# Predictions of a model fitted to DFT for possibly hypothetical materials

At the ML-r2SCAN with hybrid band edges level, the a-Mg₀.₈Nb₀.₂O₁.₃/4H-SiC heterojunction (remark: a learned potential made the glass; this method failed a lab check) shows an electron tunneling barrier of 0.02 eV. According to ML-r2SCAN with hybrid band edges, amorphous Tb0.7Hf0.3O1N0.43 on GaN (remark: a learned potential made the glass; this method failed a lab check; 4f levels left out) has an electron tunneling barrier of 1.07 eV.